Learned estimates of DFT results (not simulated directly)

Q: What does ML-r2SCAN meta-GGA give for W3Ga on amorphous Al2O3 (remark: a learned potential made the glass)?
A: The unrelaxed work of separation is 1.19 J/m².

Q: What does ML-r2SCAN meta-GGA give for CaMg on top of a-ZrO2, interfacial oxygen 4.5 nm⁻² (remark: a learned potential made the glass)?
A: The unrelaxed work of separation is 3.64 J/m².

Task: estimate the ML-r2SCAN meta-GGA result for Lu3Ca on amorphous Al2O3 (remark: a learned potential made the glass).
Answer: unrelaxed work of separation 3.68 J/m²

Task: estimate the ML-r2SCAN meta-GGA result for AgPt on amorphous HfSiO4 (remark: a learned potential made the glass).
Answer: unrelaxed work of separation 0.54 J/m²

Q: What does ML-r2SCAN meta-GGA give for crystalline Lu3Tc on top of a-HfO2 (remark: a learned potential made the glass)?
A: The unrelaxed work of separation is 4.21 J/m².

Task: estimate the ML-r2SCAN meta-GGA result for largely disordered NiCu on amorphous Al2O3 (remark: a learned potential made the glass).
Answer: unrelaxed work of separation 1.32 J/m²

Task: estimate the ML-r2SCAN meta-GGA result for ScY on top of a-ZrO2 (remark: a learned potential made the glass).
Answer: unrelaxed work of separation 4.96 J/m²

Q: What does ML-r2SCAN meta-GGA give for Mo3Mn on top of a-ZrO2 (remark: a learned potential made the glass)?
A: The unrelaxed work of separation is 2.99 J/m².